ordered CuIn0.5Al0.5S2 (#82) was studied in ML-r2SCAN meta-GGA, where its average LTC at 300 K excluding isotope scattering, from r2SCAN Boltzmann transport calculations equals 6.2 W/mK.